{"formula": "Be2 Cu1 Fe1", "sg": "P4/nmm", "xc": "ML-r2SCAN", "shear wave velocity [km s⁻¹]": 3.99}
{"formula": "Cu1 Ir5 Pt4 Rh2 Si2", "sg": "P4/mmm", "xc": "ML-r2SCAN", "shear wave velocity [km s⁻¹]": 2.65}
{"formula": "Sr17Ca", "sg": "Cmmm", "xc": "ML-r2SCAN", "shear wave velocity [km s⁻¹]": 1.57}
{"formula": "Ge3 Ni1 O4", "sg": "P1", "xc": "ML-r²SCAN+rVV10", "shear wave velocity [km s⁻¹]": 2.39}
{"formula": "Ag2 As4 Nd1 Sc1", "sg": "P4mm", "xc": "ML-r²SCAN+rVV10", "shear wave velocity [km s⁻¹]": 2.44}
{"formula": "ScTi2TaC4", "sg": "P2/m", "xc": "ML-r2SCAN", "shear wave velocity [km s⁻¹]": 5.22}
{"formula": "ZnCr2O7 (zinc bichromate)", "sg": "P32", "xc": "ML-r²SCAN+rVV10", "shear wave velocity [km s⁻¹]": 2.04}
{"formula": "N4 Nb2 Y1", "sg": "I-42m", "xc": "ML-r2SCAN", "shear wave velocity [km s⁻¹]": 3.92}
{"formula": "Y4MgIn3", "sg": "I4/mmm", "xc": "ML-r2SCAN", "shear wave velocity [km s⁻¹]": 2.28}
{"formula": "Cu1 Ga2 Sc1", "sg": "Pnma", "xc": "ML-r2SCAN", "shear wave velocity [km s⁻¹]": 3.18}
{"formula": "Na4 O5 Te1", "sg": "I4/m", "xc": "ML-r2SCAN", "shear wave velocity [km s⁻¹]": 3.40}
{"formula": "Ge2 Sc1 V2", "sg": "I4/mmm", "xc": "ML-r2SCAN", "shear wave velocity [km s⁻¹]": 2.84}